A fitted model's guesses for possibly hypothetical materials.

When the point defect N_Br in PNBr2 (Cmc2_1) is calculated with ML-r2SCAN+rVV10 with HSE06 band edges (remark: further charges may be stable), the ε(+/0) − E_v is 1.1 eV.